# Values estimated by a neural network for materials that may not exist

With ML-r²SCAN, we obtain for Y₄FWO in Cmcm a reflectance at 633 nm of 46.7 %.

Calculations on Bi₄Nb₄YbTb₃O₂₄ in Cmcm with ML-r²SCAN yield a reflectance at 633 nm of 16.0 %.

Calculations on H2Ir6Sb3 in P-62m with ML-r²SCAN yield a reflectance at 633 nm of 50.0 %.

With ML-r²SCAN, we obtain for Cu₃Pd₂Sr in P6/mmm a reflectance at 633 nm of 56.0 %.

With ML-r²SCAN, we obtain for Rh₁₀Ga₂₇Ca₁₀Sr in Immm a reflectance at 633 nm of 54.9 %.

With ML-r²SCAN, we obtain for In₂ZnCaSr in I4̄m2 a reflectance at 633 nm of 60.0 %.

Calculations on Ta4Ni3 in P6/mmm with ML-r²SCAN yield a reflectance at 633 nm of 61.2 %.

Calculations on Rh₅WTi₆ in Cmmm with ML-r²SCAN yield a reflectance at 633 nm of 58.5 %.